Rough figures, taken from calculations and perturbed at random.

For the zirconium–beryllium complex (Zr_Ga–Be_Ga) in beta-Ga2O3, the (1+/0) charge transition level above the VBM expected from approximate DFT-HSE06 is about 0.70 eV.
The approximate DFT-r2SCAN (0/1-) charge transition level above the VBM for the silicon–phosphorus complex (Si_i–P_Si) in diamond cubic Si (No. 227) (remark: P_Si–Si_i(0) has rearranged away from the named sites; P_Si–Si_i(-1) has rearranged away from the named sites) is 1.33 eV.
Density functional theory with approximate PBE0 puts the (2+/1+) charge transition level above the VBM for the vacancy–aluminum complex (V_O–Al_Si) in zircon-type ZrSiO4 at about 0.9 eV.
Evaluating the (2-/3-) charge transition level above the VBM for the oxygen–niobium complex (O_i–Nb_Zr) in monoclinic ZrO2 (No. 14) (remark: Nb_Zr–O_i(-3) is lower with its parts further apart; the host may rearrange around Nb_Zr–O_i(-3)) with approximate PBE0 gives 5.28 eV.
The approximate DFT-r2SCAN functional places the (1+/0) charge transition level above the VBM for the nitrogen–hafnium complex (N_O–Hf_Si) in alpha-quartz SiO2 (No. 154) at 0.84 eV.
Result for the fluorine–tin complex (F_i–Sn_Hf) in monoclinic HfO2 (remark: Sn_Hf–F_i can rearrange into a lower defect), approximate DFT-r2SCAN level, (1-/3-) charge transition level above the VBM: 3.7 eV.
The approximate DFT-r2SCAN (2+/1+) charge transition level above the VBM for the gallium self-interstitial in wurtzite GaN is about 1.4 eV.
Here the (2-/3-) charge transition level above the VBM for a vacancy of O next to interstitial H in hexagonal La2O3 (P-3m1) is given by approximate PBE0 as 5.2 eV.
Question: For the zirconium–scandium complex (Zr_Al–Sc_Al) in 2H-AlN, what is the (0/1-) charge transition level above the VBM in approximate DFT-r2SCAN? Answer: about 3.90 eV.
Turning to substitutional beryllium on the aluminum site in corundum (Al2O3), the approximate PBE0 (1+/0) charge transition level above the VBM amounts to about 1.22 eV.
Going by approximate PBE0, the (2-/3-) charge transition level above the VBM for an oxygen divacancy (V_O–V_O) in zircon-type HfSiO4 should be about 7.64 eV.
Estimated (2+/1+) charge transition level above the VBM for the hydrogen–vacancy complex (H_i–V_In) in cubic In2O3 (remark: the host may rearrange around v_In–H_i(+2); the host may rearrange around v_In–H_i(+1)) (approximate PBE0): about 0.47 eV.
For Zn on Sn's site in rutile SnO2 (P42/mnm), approximate DFT-HSE06 gives the (0/1-) charge transition level above the VBM as about 0.7 eV.
Approximate DFT-r2SCAN (7+/6+) charge transition level above the VBM for the gallium–carbon complex (Ga_i–C_O) in β-Ga2O3 (No. 12) (remark: C_O–Ga_i(+7) may not be converged; C_O–Ga_i(+6) may not be converged): 0.63 eV.
